ML-r2SCAN meta-GGA gives CaRh6Zr4 [P-6m2] an interband ε2 (1 eV) of 38.
ML-r2SCAN meta-GGA gives InSe2O5F [C2221] a mean sound speed of 2.5 km/s.
ML-r2SCAN+rVV10 shifted to the HSE06 gap predicts that Rb2HI [R-3m] has a refractive index at 589 nm (across c) of 1.7.
ML-r2SCAN meta-GGA predicts that Sc2Ti2NiPdS4 [I-4c2] has a wavelength (dip in reflectance) of 492 nm.
ML-r2SCAN meta-GGA gives VCuSi [Pmm2] a lowest plasma frequency of 1.4 eV.
ML-r2SCAN meta-GGA gives LiCu [Pm-3m] a colour CIELAB (L*) of 94.
ML-r2SCAN+U predicts that Ra3CuTa2O9 [P-3m1] has an electron mass (along c) of 6 m_e.
ML-r2SCAN+rVV10 gives a Pm-3m YAg(110)/P-4m2 Ga2AsP(100) [zincblende (110)] stack, fit 2 a shortest distance across of 2.6 Å.
ML-HSE06 + SOC predicts that the junction between InGaSb (In fraction 0.1875) and InAlAs (In fraction 0.625) on In0.375Al0.625As(001) has a predicted second layer's gap of 1.2 eV.
ML-r2SCAN meta-GGA gives thiospinel CuCo2S4 a states at Fermi level of 0.58 per eV per atom.
ML-r2SCAN meta-GGA predicts that C14H12N2O4SCu [P-1] has a r2SCAN gap without the coupling of 1.7 eV.
ML-r2SCAN meta-GGA predicts that Ta15Si [Pm-3m] (remark: probably metallic, and in good metals electrons carry most of the heat) has a minimum lattice thermal conductivity of 0.66 W/(m K).
ML-r2SCAN meta-GGA predicts that MgBe2Cd2Se5 [P3m1] has an electronic polarisability of 33 Å³ per formula unit.
ML-r2SCAN+U gives DyIrO3 [Cmc21] a Young's modulus of 194 GPa.
ML-r2SCAN+rVV10 gives Y4C4Br5 [C2/m] a unscreened plasma energy of free electrons of 2.4 eV.
ML-r2SCAN meta-GGA predicts that Bi2Pd2O7 [Fd-3m] has a vibrational free energy (1000 K) of -244 meV/atom.